Crystal  Symmetry  System  Functional  Result
Dy3Ag4Sn4  P2/m  -  ML-r²SCAN  minimum plasma frequency 2.19 eV
CuBiF  P21  -  ML-r²SCAN  C12 37 GPa
MoRh2Ir8  Immm  -  ML-r²SCAN  root-mean-square Fermi velocity 4.61 ×10⁵ m/s
Cs2Bi2Te2PIO11  P-1  -  ML-r²SCAN  cohesive energy of the solid 4.01 eV atom⁻¹
CuTiO2  Pmm2  -  ML-r2SCAN+U  Young's modulus E 135 GPa
FrAlF4  P-62m  T = 300 K  ML-r²SCAN  specific-heat-weighted anharmonic phonon linewidth in percent of frequency 3.64
Sr8Ca7CrO16  Cm  -  ML-r2SCAN shifted to the HSE06 gap  predicted absorption onset energy minus bandgap 0.417 eV
scandium tungstate (Sc2W3O12)  C2/c  T = 300 K  ML-r²SCAN  ρc_v 2.34 MJ/(m³ K)
Mg16MnAl4Zn5Au  P4/nmm  -  ML-r²SCAN  C13 36 GPa
Eu4OBr6  P63mc  -  ML-r2SCAN+rVV10  bulk modulus of elasticity 38 GPa
Ir2Au6Ga  C2/m  -  ML-r²SCAN  interband ε_2 at 1.25 eV 31.1
La5Rh3Se2  P-3m1  -  ML-r²SCAN  dielectric loss factor ε″ at 633 nm wavelength 13.0
Hf2PtP  P21/m  -  ML-r²SCAN  σ_abs/V for a small spherical nanoparticle in water at λ = 400–700 nm 13.6 μm²/μm³
SrCuSn3  I4mm  -  ML-r²SCAN  electrical resistivity times electron mean free path (ρ·λ) for transport along the best axis 15.8 ×10⁻¹⁶ Ω m²
TiNiPd6  P4/mmm  -  ML-r²SCAN  resistivity–mean free path product (ρλ) 13.1 ×10⁻¹⁶ Ω m²
Pm-3m Pd3Sn(111) on Pm-3n Mo3Ge(100)  -  -  ML-r2SCAN+rVV10  minimum distance across the interface d_min 2.53 Å
Al6Pt7Ga16  P-31m  -  ML-r²SCAN  solar absorptivity of the opaque material 34.8 %
ScPd6In  P63/mmc  -  ML-r²SCAN  daylight transmission at 10 nm thickness 16.9 %
Eu12Sn3Sb  P4/mmm  -  ML-r²SCAN  reflectivity at 633 nm 44.3 %
KGaPo2  R-3m  -  ML-r2SCAN+rVV10  largest phonon band gap 10 1/cm
NiRu2Al3  P-3m1  -  ML-r²SCAN  ΔE_f with SOC -0.78 eV atom⁻¹
CsErZnTe3  Cmcm  -  ML-HSE  reflectance R (hν < E_g) 0.175
TlAs3Se5  C2/m  -  ML-r2SCAN+SOC  magnitude of the valence-band spin splitting 0.00 meV
Mg3WN4  Pmn21  -  ML-r²SCAN  c_V(298 K) 0.444 J/g·K